# A fitted model's guesses (not first-principles results)

ML-r2SCAN+rVV10 run on SnOHBr in Pnma, no. 62 finished: predicted Eg = 2.97 eV
ML-DFT (r2SCAN) run on Pt2TmSi in Pnma, no. 62 finished: enthalpy of formation = -1.26 eV/atom
ML-r2SCAN with HSE06 band edges run on Sc6TeO12 in R-3, no. 148, substitutional magnesium impurity at the tellurium site (Mg_Te), optimal growth conditions for forming the defect (remark: further charges may be stable) finished: formation energy (EF = Eg/2) = 3.69 eV
ML-DFT (r2SCAN) run on NiRe on top of a-Al2O3 (remark: a learned potential made the glass; this method failed a lab check) finished: gate electrode EWF = 4.32 eV
ML-hybrid DFT (HSE06) run on SbO5As in C2/c, no. 15, antimony monovacancy (V_Sb) (remark: further charges may be stable) finished: (+/0) charge transition level above the VBM = 1.77 eV
ML-DFT (r2SCAN) run on SnCdNa2S4 in I-42m, no. 121 finished: high-frequency dielectric constant = 4.58
ML-DFT (r2SCAN) run on Au3Ga6Mn8Ta2 in P2/m, no. 10, (10-1) face finished: surface energy per unit area = 1.34 J m⁻²
ML-HSE06+SOC run on InAs0.9375Sb0.0625/Hg0.3125Zn0.6875Se0.1875Te0.8125, coherently strained to (001)-oriented AlP (remark: this method failed a lab check) finished: valence-band edge of the first layer above that of the second layer = -0.01 eV
ML-r2SCAN+rVV10 with HSE06 band edges run on ZrS3 in Cmcm, O on S's site, in the growth that favours it most (remark: further charges may be stable) finished: formation energy (EF = Eg/2) = 1.24 eV
ML-r2SCAN+rVV10 with HSE06 band edges run on GeS2 (germanium disulfide) in I41/acd, no. 142, substitutional chlorine impurity at the sulfur site (Cl_S) (remark: further charges may be stable) finished: (0/-) charge transition level above the VBM = 2.16 eV
ML-DFT (r2SCAN) run on PaH3 in P63/mmc finished: predicted Eg = 0.00 eV
ML-DFT (r2SCAN) run on AlSc on amorphous HfO2 (remark: a learned potential made the glass; this method failed a lab check) finished: gate electrode EWF = 3.39 eV